Surrogate-model predictions

Fm-3m LaH2(110) on Pnma SrSnO3(010) | ML-estimated r²SCAN+rVV10 (remark: this method failed a lab check: work of separation) | W$_{sep}$: 2.85 J m-2
P6$_{3}$/mcm Zr$_{5}$Al$_{3}$C(0001) grown on R$\bar{3}$m SnSb$_{2}$Te$_{4}$(0001) | ML-estimated r²SCAN+rVV10 (remark: this method failed a lab check: work of separation) | W$_{sep}$: 2.1 J m-2
P-43m Cu3TaSe4(110) on R-3 CaSnO3(10-14) | ML-estimated r²SCAN+rVV10 | W$_{sep}$: 0.99 J m-2
Cmcm BaPd(111) grown on R$\bar{3}$m RbHoO$_{2}$(10$\bar{1}$4) | ML-estimated r²SCAN+rVV10 (remark: this method failed a lab check: work of separation) | W$_{sep}$: 0.73 J m-2
Pm$\bar{3}$m LuPd(100) grown on Cmcm Hf$_{3}$AlN(001) | ML-estimated r²SCAN+rVV10 | W$_{sep}$: 3.24 J m-2
P6$_{2}$22 NbSi$_{2}$(10$\bar{1}$0) grown on P6/mmm AlB$_{2}$(10$\bar{1}$1) | ML-estimated r²SCAN+rVV10 | W$_{sep}$: 2.71 J m-2
Pm$\bar{3}$m CsAu(110) grown on P6$_{3}$/mmc SrIn$_{2}$P$_{2}$(0001) | ML-estimated r²SCAN+rVV10 | W$_{sep}$: 1.03 J m-2
P6/mmm CoSn(20$\bar{2}$1) grown on Pmc2$_{1}$ AlInN$_{2}$(110) [wurtzite (10-10)] | ML-estimated r²SCAN+rVV10 (remark: this method failed a lab check: work of separation) | W$_{sep}$: 1.74 J m-2